The following values are all machine-learning estimates of the named functional's results, rather than calculations or measurements. Some random noise has been added.

The surrogate r2SCAN number for the bulk-to-interface segregation energy of the Cl interstitial located at the SiGe(110)/Pt3Si boundary (remark: an idealized interface) is about -3.9 eV.
For reference, the surrogate HSE06 binding energy (energy released when two neutral defects form a neutral pair) for a single C interstitial as a nearest neighbour of the Se_O substitutional defect in Al2O3 (R-3c) is 0.94 eV.
The surrogate r2SCAN data give the solute segregation energy (energy with the dopant at its preferred interface site less that with it in the semiconductor) for the Zn_i defect located at the Ge(001)/La boundary (remark: an idealized interface) as -2.8 eV.
Surrogate r2SCAN+rVV10 work of separation after relaxation for a film of Ni(001) on delafossite-type PdCoO2(01-12) with 13.8 atoms/nm² of F at the interface (remark: this method has passed no lab check, and failed one on pairs that react): 1.2 J/m2.
